# Predictions of a model fitted to DFT for known or invented materials (not first-principles results)

| Compound | System | Theory | Heat of solution from its element [eV] |
|---|---|---|---|
| platinum | Ag at infinite dilution | ML-DFT (r2SCAN) | 0.06 |
| metallic rhodium | Au at infinite dilution | ML-DFT (r2SCAN) | 0.79 |